# Estimates from a network trained on simulations for known or invented materials

When C5H9CuNO5 (space group No. 2) is calculated with ML-r²SCAN, the splitting between the lowest and second-lowest conduction bands is 0.10 eV.
We ran ML-r²SCAN on YRh8 (space group C222) and found that its density of states at the Fermi energy is 1.24 per eV per atom.